Surrogate-model predictions

surrogate HSE06 predicts that tin replacing a silicon atom paired with a missing oxygen atom in α-quartz SiO2 (remark: shallow levels aren't counted) has a +2/0 level, VBM-referenced of 2.13 eV.
surrogate HSE06 gives Na on Hf's site next to Sr on Hf's site in monoclinic HfO2 a stabilization energy of the pair in Na_Hf(0) + Sr_Hf(0) → Na_Hf–Sr_Hf(0) of 1.51 eV.